Estimates from a network trained on simulations for possibly hypothetical materials

[ML-DFT-HSE06] SnBe₂Ag₂S₅ (space group C2): estimated E_g = 2.13 eV
[ML-DFT-HSE06] MnSrH₉ (space group P6₃/mmc): estimated E_g = 4.24 eV
[ML-DFT-HSE06] CsSc4Zr3N8 (space group P42nm): estimated E_g = 0.00 eV
[ML-GW (G0W0@r²SCAN)] PdBi₂Ta₂CO₁₁ (space group Cm): estimated E_g = 2.59 eV